Neural-network predictions for possibly hypothetical materials

ML-hybrid DFT (HSE06) run on Lu2Si2O7 (P21/c), (011) surface, from the bulk band edges finished: IP = 7.47 eV
ML-r2SCAN+rVV10 with HSE06 band edges run on cubic LiCl (100) on α-SeO2 (100) finished: valence band offset of LiCl with respect to SeO2 = 1.84 eV
ML-DFT (r2SCAN) run on cubic PtCd (Fd-3m, no. 227), (111) slab finished: r2SCAN-calculated adsorption energy E_ads for CO = -1.66 eV
ML-r2SCAN+rVV10 run on trigonal InAs5O9 (P-3, no. 147) finished: me* = 1.27 m0